Machine-learning estimates, not calculations

According to ML-r2SCAN+rVV10, cubic ScAs(100) deposited on hexagonal Co(10-11) has a work of separation per unit area of 2.4 J m-2. At the ML-r2SCAN+rVV10 level, tetragonal CuInS2(110) deposited on cubic ZnSe(110) shows a work of separation per unit area of 1.2 J m-2. At the ML-r2SCAN+rVV10 level, face-centered cubic Th(111) deposited on tetragonal MgF2(110) (remark: this method failed a lab check: work of separation) shows a work of separation per unit area of 0.9 J m-2. At the ML-r2SCAN+rVV10 level, orthorhombic PtF4(110) deposited on rhombohedral Al4C3(0001) shows a work of separation per unit area of 2.2 J m-2. According to ML-r2SCAN+rVV10, V-terminated aluminium diboride-type VB2(0001) with a La(111) overlayer (remark: this method has passed no lab check, and failed one on pairs that react) has an interface separation energy of 3.1 J m-2. According to ML-r2SCAN+rVV10, cubic MgTe2(110) deposited on cubic AlP(110) has a work of separation per unit area of 0.7 J m-2. At the ML-r2SCAN+rVV10 level, hexagonal TaB2(10-11) deposited on tetragonal AgInSe2(110) (remark: this method failed a lab check: work of separation) shows a work of separation per unit area of 1.1 J m-2. According to ML-r2SCAN+rVV10, orthorhombic Hf3AlN(021) deposited on cubic LaMg(110) has a work of separation per unit area of 2.5 J m-2.